Estimates from a network trained on simulations for real and hypothetical materials:

Within ML-r2SCAN+D4, the (11-20) surface of GaAs (R3m) is found to have a γ$_{surf}$ of 0.74 J m⁻². Within ML-r2SCAN+rVV10, InSe monolayer/Cu$_{3}$Au(111) is found to have an unrelaxed W$_{sep}$ of 0.65 J m⁻². P2$_{1}$/c La$_{2}$SiO$_{5}$(100) covered by P$\bar{6}$m2 MoC(10$\bar{1}$0) was studied in ML-r2SCAN+rVV10 with HSE06 band edges (remark: this method failed a lab check), where its electron Schottky barrier equals 3.79 eV. an I4$_{1}$/amd HfSiO$_{4}$(100)/P$\bar{6}$m2 TaN(10$\bar{1}$0) stack was studied in ML-r2SCAN+rVV10 (remark: this method failed a lab check), where its interface separation energy equals 1.12 J m⁻². Within ML-HSE06 hybrid DFT, C$_{17}$H$_{18}$O$_{2}$ (Ccce, no. 68) is found to have a predicted band gap E$_{g}$ of 4.10 eV. Within ML-r2SCAN meta-GGA, the (0001) surface of BaPbSi3O9 (P-6c2) is found to have an IP of 4.39 eV. The (01$\bar{1}$2) face of Ti$_{3}$C$_{2}$Bi$_{2}$ (R$\bar{3}$m, no. 166) was studied in ML-r2SCAN meta-GGA, where its r²SCAN adsorption energy of H equals -0.47 eV. A vacant N site (Va$_{\mathrm{N}}$) in BeCN$_{2}$ (I$\bar{4}$2d, no. 122) was studied in ML-r2SCAN with HSE06 band edges (remark: further charges may be stable), where its charge-state transition level (+1/0) referenced to the VBM equals 4.10 eV.